- film of tetragonal TiAlN$_2$(001) [rock salt (100)] on tetragonal Ti$_5$Te$_4$(100): ML-r2SCAN+rVV10 contact potential difference Φ(TiAlN$_2$) − Φ(Ti$_5$Te$_4$) -2.12 eV
- film of orthorhombic LaRh(010) on hexagonal Ti$_2$AlN(0001): ML-r2SCAN+rVV10 contact potential difference Φ(LaRh) − Φ(Ti$_2$AlN) -2.08 eV
- film of cubic TbHg(100) on orthorhombic W$_2$C(101), lattice match 2: ML-r2SCAN+rVV10 contact potential difference Φ(TbHg) − Φ(W$_2$C) -1.12 eV
- film of hexagonal MoN(11$\bar{2}$0) on orthorhombic CuSe$_2$(010): ML-r2SCAN+rVV10 contact potential difference Φ(MoN) − Φ(CuSe$_2$) -1.17 eV
- I4/mmm In(101) on Pm-3m NdHg(110): ML-r2SCAN+rVV10 contact potential difference Φ(In) − Φ(NdHg) 0.59 eV
- film of trigonal Ta$_2$N(0001) on hexagonal AuSn(10$\bar{1}$0), lattice match 4: ML-r2SCAN+rVV10 contact potential difference Φ(Ta$_2$N) − Φ(AuSn) 0.55 eV
- film of trigonal Ta$_2$C(0001) on cubic ScNi$_2$(111): ML-r2SCAN+rVV10 contact potential difference Φ(Ta$_2$C) − Φ(ScNi$_2$) 0.41 eV
- film of cubic Al(100) on cubic NbN(100): ML-r2SCAN+rVV10 contact potential difference Φ(Al) − Φ(NbN) 1.23 eV
- Pm-3m ZrIr3(111) on Pnnm NiSb2(010): ML-r2SCAN+rVV10 contact potential difference Φ(ZrIr$_3$) − Φ(NiSb$_2$) 0.11 eV
- film of hexagonal CoSn(10$\bar{1}$0) on cubic TaN(100): ML-r2SCAN+rVV10 contact potential difference Φ(CoSn) − Φ(TaN) 1.28 eV
- film of orthorhombic ZrPtGe(100) on orthorhombic CrB$_4$(001): ML-r2SCAN+rVV10 contact potential difference Φ(ZrPtGe) − Φ(CrB$_4$) -1.32 eV
- P6222 NbGe2(10-11) on Im-3m K(110): ML-r2SCAN+rVV10 contact potential difference Φ(NbGe$_2$) − Φ(K) 2.11 eV
- film of orthorhombic NiB(010) on orthorhombic Ta$_3$S$_2$(010): ML-r2SCAN+rVV10 contact potential difference Φ(NiB) − Φ(Ta$_3$S$_2$) 0.21 eV
- film of monoclinic Sr$_2$Ru$_3$O$_{10}$(100) on cubic Ti$_2$C(100): ML-r2SCAN+rVV10 contact potential difference Φ(Sr$_2$Ru$_3$O$_{10}$) − Φ(Ti$_2$C) 0.34 eV
- Fm-3m Pt(100) on Fm-3m Au(100), fit 4: ML-r2SCAN+rVV10 contact potential difference Φ(Pt) − Φ(Au) 0.64 eV
- film of cubic YB$_6$(111) on monoclinic CuAl(001): ML-r2SCAN+rVV10 contact potential difference Φ(YB$_6$) − Φ(CuAl) -0.23 eV